Estimates, from a fitted model

ML-estimated ion-clamped dielectric constant
praseodymium yttrium oxide Pr2Y4O9 3.86
Pb1.83Mg0.13Ta1.87O6.39 5.6
rubidium sodium cobalt fluoride Rb0.4Na0.6CoF3 2.10
praseodymium lanthanum nitride Pr0.25La0.75N0.94 10.0
Ge3Sb4S12 7.8
samarium zinc oxide Sm2ZnO4 3.99
strontium holmium hydride Sr2HoH7 4.44
Y0.46Hf0.54O1.9 4.05
P2GeS6 (R3) 5.4
Nb2NiS5 22.7
Ba0.3Sr0.7Te 5.4
GeV4O8 (F-43m) 5.8
Pb1.83Mg0.01Nb1.99O6.39 5.9
Si3Sb4 16.6
Ti0.023Cr1.972Mo0.03Se3 13.0
TeClF (R-3m) 4.40
zinc iron sulfide Zn0.76Fe0.24S 5.5
C3N 4.16
KNbGeO5 3.62
sodium iron rhodium oxide NaFe2Rh3O8 6.7
silver scandium tin sulfide AgScSnS4 7.2
GaSb0.08P0.92 9.5
gadolinium dysprosium tin selenide Gd0.12Dy1.88Sn2Se7 9.3
cesium bismuth bromide Cs5Bi2Br11 3.56